# Surrogate-model predictions for known or invented materials

## GaV2Zn in P4/mmm, tetragonal
ML-r2SCAN results
Im ε_inter at ħω = 1.5 eV: 19.3

## Ba9CeO12Zr2 in P-3m1, trigonal
ML-r2SCAN results
Im ε_inter at ħω = 1.5 eV: 2.98

## Y4Pt3Cu in Pm
ML-r2SCAN results
Im ε_inter at ħω = 1.5 eV: 18.6

## Al4Ba2GeNi3 in P-4m2, tetragonal
ML-r2SCAN results
Im ε_inter at ħω = 1.5 eV: 21.0

## Y3Zr3Cr12CoNi3 in F-43m
ML-r2SCAN results
Im ε_inter at ħω = 1.5 eV: 31.7

## Bi2Pt3 in P-3m1, trigonal
ML-r2SCAN results
Im ε_inter at ħω = 1.5 eV: 28.2

## Ga6Mg2Sn in Immm, orthorhombic
ML-r2SCAN results
Im ε_inter at ħω = 1.5 eV: 47.2

## In3Ga12Ag in Pmm2
ML-r2SCAN results
Im ε_inter at ħω = 1.5 eV: 47.0